Surrogate-model predictions

ML-estimated HSE06 gives a silver atom occupying a gallium site paired with lithium on the gallium site in β-Ga2O3 (C2/m) (remark: shallow levels aren't counted) a location of ε(+1/0) above the valence band edge of 0.92 eV. ML-HSE06 gives the 1NN complex of F at a site normally held by O with the C_i defect in corundum (Al2O3) (remark: shallow levels aren't counted) an energy of the 0/-1 transition above the valence band top of 4.84 eV. ML-HSE06 gives Ni at an interstitial site with Mg on the Hf sublattice as its nearest neighbour in monoclinic HfO2 (remark: shallow levels aren't counted) a -1/-2 level relative to the VBM of 3.9 eV. ML-predicted HSE06 predicts that a complex of substitutional Be on the Hf sublattice and Ta replacing a Zr atom in HfZrO4 (Pc) (an ordered alloy) (remark: shallow levels aren't counted) has a transition level above valence band (-2/-3) of 5.32 eV. surrogate HSE06 predicts that C on N's site next to interstitial N in wurtzite AlN (remark: shallow levels aren't counted) has a transition level above valence band (+3/+2) of 0.46 eV. ML-HSE06 gives Cr substituting for Si paired with substitutional Mn on the Si sublattice in diamond cubic Si (Fd-3m) (remark: shallow levels aren't counted) a transition level above valence band (+1/0) of 0.74 eV. ML-estimated HSE06 gives Be on Ga's site next to interstitial Cl in wurtzite GaN (remark: shallow levels aren't counted) a location of ε(+1/0) above the valence band edge of 0.13 eV. ML-HSE06 predicts that a vacancy of Si next to interstitial Li in 3C-SiC (remark: shallow levels aren't counted) has a thermodynamic charge transition level (0/-1) from the valence band of 1.78 eV. estimated HSE06 gives Sn on Si's site next to Zn on Si's site in α-quartz SiO2 (remark: shallow levels aren't counted) a ε(-1/-2) above the valence band maximum of 2.94 eV. surrogate HSE06 predicts that Si on the B sublattice directly beside C on the N sublattice in hexagonal BN (remark: shallow levels aren't counted) has a +1/0 thermodynamic level (from VBM) of 0.7 eV.